YNiO2 (space group P63/mmc, #194), oxygen vacancy / ML-HSE06 (remark: further charges may be stable) / transition level below conduction band (+1/0) 2.0 eV
SnGeO4 (space group Cmmm, #65), tin vacancy / ML-r2SCAN with HSE06 band edges (remark: further charges may be stable) / transition level below conduction band (+1/0) 1.7 eV
BaAgInP2 (space group C2/m, #12), carbon substitutional on phosphorus / ML-HSE06 (remark: further charges may be stable) / transition level below conduction band (+1/0) 0.9 eV
AgBiSe2 (space group R-3m, #166), calcium substitutional on silver / ML-r2SCAN with HSE06 band edges (remark: further charges may be stable) / transition level below conduction band (+1/0) 0.0 eV